At the ML-r2SCAN level, Zn2CaSn (P2_1/m) shows an interband ε2 at 1.25 eV of 28.8.
At the ML-r2SCAN level, Ge2CuAl (P4mm) shows an interband ε2 at 1.25 eV of 27.6.